Within ML-r2SCAN+rVV10, the interface between vanadium(110) and potassium bromide (001) (remark: this method failed a lab check) is found to have a work of separation (WoS) of 0.5 J/m².
tetragonal AlInP2(112) [zincblende (110)] grown on cubic silicon(100) was studied in ML-r2SCAN+rVV10 with HSE06 band edges, where its valence band offset of AlInP2 with respect to Si equals -0.6 eV.
A dilute Mn solute in As [R-3m] was studied in ML-r2SCAN+rVV10, where its solution energy relative to the elemental solute equals 0.3 eV.
Within ML-r2SCAN+rVV10, P3N3Cl3F3 [Cmc2_1] is found to have a hole effective mass of 7 m0.